Estimates, from a fitted model

ML-estimated work function [eV]:
Mo3C | 4.36
CaS6 (Pm-3m, #221) | 5.09
SnTl4Se3 | 4.46
BRb | 2.01
GeGaO3 | 5.30
SrP4Ag2O12 | 5.28
La2WN4 | 3.77
KAs2Os2 | 1.32
HgSc2O4 | 4.73
W4Pt9Mo3Y3 | 4.44
PbCu3O | 4.17
CH6NSnF3 | 4.92
ZrS0.62Te1.38 | 5.01
Zr2SiSe4 | 4.78
SbSe0.99S0.01Br | 5.12
SrCoO2 | 3.24